These calculated values have been blurred a little, so none is exact

HfZrO4 (space group Pc), oxygen divacancy, ordered alloy by approximate DFT-HSE06 => transition level above valence band (0/-2) 5.11 eV
c-Si, complex of a substitutional Al impurity and a substitutional Pt impurity by approximate DFT-HSE06 => binding energy (positive if they attract) (Fermi level at mid-gap) 0.82 eV
monoclinic HfO2 (space group P21/c), complex of La replacing Hf and Sc replacing Hf by approximate DFT-HSE06 (remark: the host may rearrange around La_Hf–Sc_Hf(+1); a lower state of La_Hf–Sc_Hf(+1) may be missing; the host may rearrange around La_Hf(+1)) => binding energy (positive if they attract) (La_Hf(+1) + Sc_Hf(0) → La_Hf–Sc_Hf(+1)) 1.63 eV
α-quartz SiO2 (space group P3221), Hf on Si's site next to N on O's site by approximate DFT-HSE06 => binding energy (positive if they attract) (Hf_Si(0) + N_O(-1) → Hf_Si–N_O(-1)) -0.07 eV
alpha-GaN, complex of Al replacing Ga and Cd replacing Ga by approximate DFT-HSE06 => binding energy (positive if they attract) (Al_Ga(0) + Cd_Ga(0) → Al_Ga–Cd_Ga(0)) -0.02 eV
4H-SiC, complex of a Si-site vacancy and a H interstitial by approximate DFT-HSE06 (remark: v_Si–H_i can rearrange into a lower defect; v_Si can rearrange into a lower defect) => binding energy (positive if they attract) (v_Si(0) + H_i(-1) → v_Si–H_i(-1)) 4.76 eV
molybdenite (MoS2) (space group P63/mmc), complex of N replacing S and a S-site vacancy by approximate DFT-HSE06 => transition level above valence band (0/-1) 0.65 eV
monoclinic Ga2O3, complex of S replacing O and an O-site vacancy by approximate DFT-HSE06 => binding energy (positive if they attract) (S_O(+2) + v_O(+2) → S_O–v_O(+4)) -0.31 eV